Neural-network predictions for known or invented materials:

Calculations on TaNbVMoN2 (R3m) with ML-PBEsol + spin-orbit coupling yield an intrinsic resistivity at 300 K of 24.7 μΩ cm.

Calculations on Ta on AlN(10-10) with ML-r2SCAN yield an interface energy per unit area of 2.11 J m⁻².

With ML-r2SCAN+rVV10, we obtain for Al-Hf-Zr-O glass (cation ratio Al:Hf:Zr = 52:39:9) (remark: a learned potential made the glass) a dens. of 6.32 g/cm3.

With ML-HSE06 + spin-orbit coupling, we obtain for In0.375Al0.25Ga0.375P/In0.9375Ga0.0625P on GaAs(001) (remark: this method failed a lab check) a conduction band offset Ec(second layer) − Ec(first layer) of -0.41 eV.

With ML-r2SCAN+rVV10, we obtain for tetragonal NbP(103)/monoclinic Al2O3(100) (remark: this method failed a lab check) a W_sep of 0.41 J m⁻².

Calculations on Er2Th4PbSe12 (P-1) with ML-r2SCAN+rVV10 yield a shear modulus μ of 25.1 GPa.

With ML-r2SCAN with HSE06 band edges, we obtain for Mo3Os deposited on c-BN(001) (remark: this method failed a lab check) a Schottky barrier height for electrons of 3.49 eV.

With ML-r2SCAN, we obtain for Er3Si3O10F (P21/c) a shear modulus μ of 67 GPa.